Formula & Space group & Case & Method & Remark & Result \\
\hline
(001)-oriented Y5Pt2Sb surface & I4/mcm, #140 & - & ML-DFT-r2SCAN & - & γ_surf 0.8 J m⁻² \\
film of cubic Ca(111) on trigonal Ge2Sb2Te5(0001) & - & - & ML-r²SCAN+rVV10 & this method failed a lab check & interface separation energy 1.5 J m⁻² \\
Pd3La & P321, #150 & - & ML-r²SCAN, quasi-harmonic to first order & - & mean linear thermal expansion coefficient at 300 K from r2SCAN 13 ppm/°C \\
(110)-oriented Mn2RuSi surface & Pmm2, #25 & - & ML-DFT-r2SCAN & - & r²SCAN adsorption energy of H -0.7 eV \\
Ge(001) covered by AuGa & - & - & ML-r²SCAN with HSE06 band edges & this method failed a lab check & φ_Bn 0.7 eV \\
arsenic & R-3m, #166 & dilute Fe impurity & ML-r²SCAN+rVV10 & - & solution energy relative to the elemental solute 1.2 eV \\
WC-type MoP(0001)/cubic SiGe(110), fit 2 & - & - & ML-r²SCAN+rVV10 with HSE06 band edges & this method failed a lab check & φ_Bn 0.8 eV \\
Si22.1La13.5O64.4 glass & - & - & ML-DFT-HSE06 & a learned potential made the glass & estimated bandgap energy with band tails included 5.8 eV \\
film of trigonal Ni2In3(10-10) on trigonal BaMg2P2(10-11) & - & - & ML-r²SCAN+rVV10 & this method failed a lab check & interface separation energy 1.2 J m⁻² \\
monolayer α-In2Se3 (octahedral In down) on Zn(0001) & - & - & ML-r²SCAN+rVV10 with HSE06 band edges & this method failed a lab check & φ_Bn -0.5 eV \\
Ca4Cu3Si & Amm2, #38 & - & ML-DFT-r2SCAN & - & K_0 42 GPa \\
Sr2PdPtCu & P21/m, #11 & - & ML-DFT-r2SCAN & - & plasma energy ħω_p 3.3 eV \\
Ni4PtSb3 & Pmm2, #25 & - & ML-DFT-r2SCAN & - & modulus of rigidity 48 GPa \\
interface between a-Nd0.8Si0.2N1.07 and single-layer MoTe2 & - & - & ML-r²SCAN with hybrid band edges & a learned potential made the glass; this method failed a lab check; 4f levels left out & CBO (barrier for electrons) 1.3 eV \\
Mo2SeS3 & Pm, #6 & v_Se center & ML-DD-RSH-CAM & further charges may be stable & (0/-) acceptor level above the valence band 0.8 eV \\
(011)-oriented Sc2SbTe surface & Pmma, #51 & - & ML-DFT-r2SCAN & - & workfunction 3.6 eV \\